At the ML-r2SCAN level, Y2AlSi4PdRh3 in P212121 shows a shear modulus G of 64 GPa.
At the ML-r²SCAN+rVV10 level, AlInP2(100) [zincblende (110)]/Re(10-10) (remark: this method failed a lab check) shows a work per unit area to separate the interface into two free surfaces of 3.15 J m-2.